Mg0.56Ca0.44CN2 (Pna2_1) has an ML-estimated thermal conductivity κ that is 4.0 W m⁻¹ K⁻¹. NiN3 (Im-3) has an ML-estimated thermal conductivity κ that is 73 W m⁻¹ K⁻¹.